Machine-learning estimates, not calculations

Calculations on Cl replacing an O atom paired with an extra, interstitial K atom in monoclinic ZrO2 with estimated HSE06 (remark: shallow levels aren't counted) yield a +4/+2 charge-state transition energy above the VBM of 0.41 eV.

Calculations on N substituting for O next to a Li_i interstitial in C-type Y2O3 with surrogate HSE06 (remark: shallow levels aren't counted) yield a E(+3/+1) − E_VBM of 1.47 eV.

With ML-HSE06, we obtain for Zr occupying one Mg site adjacent to one Zr atom in place of a host Mg atom in B1 MgO (remark: shallow levels aren't counted) a +4/+3 level relative to the VBM of 3.73 eV.

Calculations on Si on the Al sublattice in the first coordination shell of an interstitial Co atom in α-Al2O3 with ML-estimated HSE06 (remark: shallow levels aren't counted) yield a transition level above valence band (-1/-2) of 7.18 eV.

Calculations on the Ti_Zn-Mn_i complex in B4 ZnO with ML-estimated HSE06 (remark: shallow levels aren't counted) yield a ε(+3/+2) referenced to the valence band edge of 1.01 eV.

Calculations on the 1NN complex of the S_O substitutional defect with Hf on the In sublattice in bixbyite In2O3 (space group Ia-3) with estimated HSE06 (remark: shallow levels aren't counted) yield a transition level above valence band (+3/+1) of 1.25 eV.

Calculations on C substituting for Si beside a Br_N substitution in β-Si3N4 with ML-HSE06 (remark: shallow levels aren't counted) yield a transition level above valence band (+2/+1) of 2.51 eV.

With estimated HSE06, we obtain for Ti at a site normally held by Mo and one W atom in place of a host Mo atom side by side in molybdenite (MoS2) (space group P63/mmc) (remark: shallow levels aren't counted) a (-1/-2) level measured from the valence band maximum of 0.66 eV.

Calculations on the H interstitial immediately neighbouring one Ta atom in place of a host Cu atom in cuprite Cu2O with ML-predicted HSE06 (remark: shallow levels aren't counted) yield a location of ε(+2/+1) above the valence band edge of 0.11 eV.

Calculations on P on Si's site next to interstitial Si in silicon with estimated HSE06 (remark: shallow levels aren't counted) yield a thermodynamic charge transition level (0/-1) from the valence band of 0.83 eV.

Calculations on the first-neighbour pair formed by an interstitial Cl atom and one Ga atom in place of a host P atom in zinc-blende InP with surrogate HSE06 (remark: shallow levels aren't counted) yield a ε(+2/+1) above the valence band maximum of 0.18 eV.

With ML-estimated HSE06, we obtain for the 1NN complex of Be on the Al sublattice with As occupying one N site in wurtzite AlN (remark: shallow levels aren't counted) an energy of the 0/-1 transition above the valence band top of 2.29 eV.

Calculations on Ni on Ge's site next to interstitial C in quartz-type GeO2 with ML-predicted HSE06 (remark: shallow levels aren't counted) yield a position of the -1/-2 level above the VBM of 5.23 eV.

With ML-predicted HSE06, we obtain for the first-neighbour pair formed by substitutional Br on the N site and P at a site normally held by B in bulk hexagonal BN (remark: shallow levels aren't counted) a -1/-2 thermodynamic level (from VBM) of 5.33 eV.

Calculations on the nearest-neighbour pair of a single Ga interstitial and Ba occupying one Ga site in β-Ga2O3 (space group C2/m) with estimated HSE06 (remark: shallow levels aren't counted) yield a transition level above valence band (+2/0) of 4.04 eV.

Calculations on a nearest-neighbor pair of a scandium atom occupying a silicon site and substitutional palladium on the carbon sublattice in 4H-SiC with estimated HSE06 (remark: shallow levels aren't counted) yield a ε(+2/+1) − E_V of 0.44 eV.

Calculations on Mg on Si's site next to interstitial Fe in α-quartz SiO2 (space group P3221) with ML-predicted HSE06 (remark: shallow levels aren't counted) yield a location of ε(0/-1) above the valence band edge of 3.12 eV.

With ML-HSE06, we obtain for the W_Hf substitutional defect in the first coordination shell of one W atom in place of a host Hf atom in monoclinic HfO2 (space group P21/c) (remark: shallow levels aren't counted) a E(+1/0) − E_VBM of 3.57 eV.

Calculations on Ga on the Si site next to substitutional Sn on the Si sublattice in ZrSiO4 (space group I41/amd) with ML-estimated HSE06 (remark: shallow levels aren't counted) yield a transition level above valence band (-1/-3) of 6 eV.

Calculations on Al occupying one Si site and Ga occupying one Si site side by side in orthorhombic Si2N2O with ML-estimated HSE06 (remark: shallow levels aren't counted) yield a +1/0 ionization level above the VBM of 0.15 eV.